Compound; Symmetry; Theory; Permittivity at 633 nm (ε2)
Ge₄SbTe₂Se; P2/m, No. 10; ML-r2SCAN+rVV10; 39